Surrogate-model predictions

Crystal  Theory  Remark  Work of separation [J/m²]
Pbam Ru5Si3(010) on Fd-3m LaPt2(100)  surrogate r²SCAN+rVV10  -  3.36
MAX-phase V2GaC(10-10) on monoclinic Ga2O3(100)  surrogate r²SCAN+rVV10  this method failed a lab check: work of separation  0.84
tetragonal Zr2Si(001) on cubic GaN(100)  surrogate r²SCAN+rVV10  this method failed a lab check: work of separation  5.65
hexagonal Ho(10-11) on cubic La(111)  surrogate r²SCAN+rVV10  -  1.96
tetragonal CrO2(101) on trigonal SrMg2As2(10-11)  surrogate r²SCAN+rVV10  this method failed a lab check: work of separation  1.43
La(001) on KBr(110) (rock salt structure)  surrogate r²SCAN+rVV10  this method failed a lab check: a work of adhesion's change between two substrates  0.47
P21/c Co2Al9(101) on P63/mmc Pr(0001)  surrogate r²SCAN+rVV10  -  2.79
tetragonal Mn2Au(001) on tetragonal TaAs(101)  surrogate r²SCAN+rVV10  -  3.26
rhombohedral RbSmO2(10-14) on phase III KNO3(11-20)  surrogate r²SCAN+rVV10  -  0.62
P-3m1 Ti2O(0001) on I-42m Cu2ZnSiTe4(103)  surrogate r²SCAN+rVV10  this method failed a lab check: work of separation  2.85
I4/mcm Cr5B3(001) on Fd-3m HfW2(100)  surrogate r²SCAN+rVV10  -  5.8
R32 Ni3S2(01-12) on P63/mmc Mg(0001)  surrogate r²SCAN+rVV10  -  2.08